Estimates from a network trained on simulations for known or invented materials (not first-principles results).

We ran ML-HSE06 on a neutral O vacancy in Sr4ZnCr2CuO12 (Fm-3m) (O-rich) and found that its defect formation energy is 0.28 eV.
When In0.8125Al0.1875As/InAs0.9375Sb0.0625 on Si0.03125Ge0.96875(110) is calculated with ML-HSE06+SOC (remark: this method failed a lab check), the conduction band step from In0.8125Al0.1875As to InAs0.9375Sb0.0625 is -0.29 eV.
When barium iridium aluminum phosphide (Ba3Ir2Al2P4) (I4/mmm) is calculated with ML-r²SCAN, the Drude plasma frequency is 3.34 eV.
When Si(110) with a V3Pt overlayer, with segregated S is calculated with ML-r2SCAN with HSE06 band edges (remark: this method failed a lab check), the Schottky barrier to the conduction band is 0.46 eV.
We ran ML-r²SCAN on copper iridium telluride (CuIr2Te4) (Fd-3m) and found that its K0 is 92 GPa.
When the (101) face of barium scandium iron oxide (Ba2ScFe3O8) (P4/mmm) is calculated with ML-r²SCAN, the ionization energy is 3.95 eV.
We ran ML-r2SCAN+rVV10 on F-43m CdS(110)/I4/mmm PbF4(001) (remark: this method failed a lab check) and found that its ideal work of separation is 0.83 J/m^2.
We ran ML-r2SCAN and r2SCAN+rVV10 on CdZnCa2Sr2S6 (C2) and found that its optical permittivity ε_opt is 5.07.